Estimated by a model fitted to DFT

Co(0001) on SiO2(111) (α-cristobalite structure) / ML-predicted r2SCAN+rVV10 (remark: this method failed a lab check: a work of adhesion's change between two substrates) / work of separation: 0.92 J/m²
P63/mmc AuSn(10-11) on P63mc BeO(10-10) / ML-predicted r2SCAN+rVV10 (remark: this method failed a lab check: work of separation) / work of separation: 0.55 J/m²
LaOF (101) [P4/nmm]/Ge2As2Te5 (0001) [P-3m1] / ML-predicted r2SCAN+rVV10 / work of separation: 0.37 J/m²
Pnma SrHfO3(101) on Pm-3m CsPbBr3(100) / ML-predicted r2SCAN+rVV10 / work of separation: 1.1 J/m²
Mo (110) [Im-3m]/Zr3O (0001) [R-3c] / ML-predicted r2SCAN+rVV10 / work of separation: 4.64 J/m²
P6/mmm AlB2(0001) on P-3m1 PdTe2(0001) / ML-predicted r2SCAN+rVV10 / work of separation: 1.28 J/m²
Pt3Ge2 (001) [Pnma]/Cs2SnCl6 (111) [Fm-3m] / ML-predicted r2SCAN+rVV10 (remark: this method failed a lab check: work of separation) / work of separation: 0.3 J/m²
I-42d CuGaTe2(110) on Im-3 IrAs3(110) / ML-predicted r2SCAN+rVV10 / work of separation: 1.37 J/m²
V3Si (100) [Pm-3n]/NaH (100) [Fm-3m] / ML-predicted r2SCAN+rVV10 (remark: this method failed a lab check: work of separation) / work of separation: 1.24 J/m²
P63/mmc Dy(10-10) on Pnma SrZnO2(001) / ML-predicted r2SCAN+rVV10 (remark: this method failed a lab check: work of separation) / work of separation: 2.6 J/m²
La2O3 (0001) (A-type sesquioxide type) with a Sr (001) overlayer / ML-predicted r2SCAN+rVV10 (remark: this method failed a lab check: a work of adhesion's change between two substrates) / work of separation: 0.72 J/m²
P-6m2 TaN(10-11) on Pm-3m CoAl(110) / ML-predicted r2SCAN+rVV10 / work of separation: 4.75 J/m²
MnPt (001) [P4/mmm]/Pt2Si (101) [I4/mmm] / ML-predicted r2SCAN+rVV10 / work of separation: 3.4 J/m²
Si (110) [Fd-3m]/SiS2 (100) [Ibam] / ML-predicted r2SCAN+rVV10 / work of separation: 0.24 J/m²
Pm-3n W(100) on P-3m1 La2O2S(0001) / ML-predicted r2SCAN+rVV10 (remark: this method failed a lab check: work of separation) / work of separation: 2.02 J/m²
TiSi (001) [Pnma]/Ni (110) [Fm-3m] / ML-predicted r2SCAN+rVV10 / work of separation: 4.11 J/m²
CaCrO4 (101) [I41/amd]/CdBr2 (0001) [P63mc] [4H polytype] / ML-predicted r2SCAN+rVV10 / work of separation: 0.28 J/m²
ErAs (100) [Fm-3m]/Zr3Al3C5 (0001) [P63/mmc] / ML-predicted r2SCAN+rVV10 / work of separation: 1.72 J/m²
AlB2 (10-12) [P6/mmm]/SiB3 (100) [Imma] / ML-predicted r2SCAN+rVV10 (remark: this method failed a lab check: work of separation) / work of separation: 3.03 J/m²
ScGe2 (010) [Cmcm]/Ir4Si5 (001) [P21/m] / ML-predicted r2SCAN+rVV10 / work of separation: 2.95 J/m²
Fm-3m Au(111) on R-3m Bi4Se3(0001) / ML-predicted r2SCAN+rVV10 / work of separation: 0.92 J/m²
Nb5Te4 (100) [I4/m]/YB12 (110) [Fm-3m] / ML-predicted r2SCAN+rVV10 / work of separation: 1.08 J/m²
HoRh (100) [Pm-3m]/Ac2O3 (0001) [P-3m1] / ML-predicted r2SCAN+rVV10 (remark: this method failed a lab check: work of separation) / work of separation: 1.69 J/m²
AlN (11-20) [P63mc]/ZrO2 (11-1) [P21/c] / ML-predicted r2SCAN+rVV10 / work of separation: 1.7 J/m²
VH2 (110) [Fm-3m]/Ag (110) [Fm-3m] / ML-predicted r2SCAN+rVV10 / work of separation: 2.28 J/m²
GeTe (110) [Fm-3m]/Si2CN4 (100) [Aea2] / ML-predicted r2SCAN+rVV10 / work of separation: 0.62 J/m²
GaSe (0001) [P-6m2]/SmSI (0001) [R-3m] / ML-predicted r2SCAN+rVV10 / work of separation: 0.18 J/m²
MoB2 (01−12) (rhombohedral MoB2 type) with a Fe (110) overlayer / ML-predicted r2SCAN+rVV10 (remark: this method has passed no lab check, and failed one on pairs that react) / work of separation: 4.13 J/m²
PtIn2 (110) [Fm-3m]/ScAlN2 (100) [Pmc21] [wurtzite (11-20)] / ML-predicted r2SCAN+rVV10 (remark: this method failed a lab check: work of separation) / work of separation: 1.15 J/m²
Zr2InN (0001) [P63/mmc]/FeAl6 (111) [Cmcm] / ML-predicted r2SCAN+rVV10 / work of separation: 3.62 J/m²
YB2 (10-11) [P6/mmm]/SrH2 (011) [Pnma] / ML-predicted r2SCAN+rVV10 (remark: this method failed a lab check: work of separation) / work of separation: 1.28 J/m²
Fd-3m SrPd2(100) on C2/m CuAl(001) / ML-predicted r2SCAN+rVV10 / work of separation: 3.08 J/m²